Machine-learning estimates, not calculations

- tetragonal zirconia, Ru diffusing interstitially, 4+ charge state: surrogate r2SCAN migration barrier 2.53 eV
- SnO2 in P42/mnm, H migration by the interstitial mechanism, rutile, charge -1: estimated HSE06 migration barrier 0.72 eV
- aluminum nitride, Ag diffusing interstitially, 2+ charge state: ML-estimated HSE06 migration barrier 1.15 eV
- diamond-cubic carbon, As–vacancy pair moving on the C sublattice, 1- charge state: ML-r2SCAN migration barrier 8.46 eV
- BeO in P63mc, Sr migration by the interstitial mechanism, wurtzite, charge +2: surrogate r2SCAN migration barrier 1.53 eV
- 4H-silicon carbide, vanadium diffusing interstitially, 1+ charge state: ML-predicted r2SCAN migration barrier 2.99 eV
- hexagonal lanthanum oxide, Co diffusing interstitially, 2+ charge state: estimated r2SCAN migration barrier 0.95 eV
- HfO2 in Pca21, S migration by the interstitial mechanism, polar orthorhombic, charge 0: ML-estimated HSE06 migration barrier 1 eV
- anatase titanium dioxide, Zn–vacancy pair moving on the Ti sublattice, 4- charge state: surrogate r2SCAN migration barrier 2.21 eV
- bulk 2H-molybdenum disulfide, O diffusing interstitially, neutral charge state: surrogate r2SCAN migration barrier 1.34 eV
- corundum alumina, Sb diffusing interstitially, neutral charge state: ML-estimated r2SCAN migration barrier 1.6 eV
- rock-salt titanium carbide, Pt–vacancy pair moving on the C sublattice: ML-r2SCAN migration barrier 4.54 eV
- Ga2O3 in C2/m, Ta migration by the vacancy mechanism, β-phase, on Ga's site, paired with a vacancy of Ga, charge -3: estimated r2SCAN migration barrier 2.5 eV
- tetragonal tin monoxide, Si diffusing interstitially, 2- charge state: surrogate HSE06 migration barrier 1.01 eV
- orthorhombic nickel monosilicide, Se–vacancy pair moving on the Si sublattice: surrogate r2SCAN migration barrier 1.61 eV
- Sc2O3 in Ia-3, Lu migration by the interstitial mechanism, bixbyite, charge +3: ML-r2SCAN migration barrier 2.22 eV